{"formula": "amorphous Cr63Ti37 oxide", "xc": "ML-r2SCAN+rVV10", "remark": "a learned potential made the glass", "tensile modulus [GPa]": 59}
{"formula": "I-42d ZnSnAs2(101) on F-43m SiC(110)", "xc": "ML-r2SCAN+rVV10", "remark": "this method failed a lab check", "ideal work of separation (W_sep) [J/m2]": 1.66}